These calculated values have been blurred a little, so none is exact

According to approximate HSE06, Cl on O's site next to Si on Al's site in corundum (Al2O3) has a transition level above valence band (+2/0) of 5.96 eV.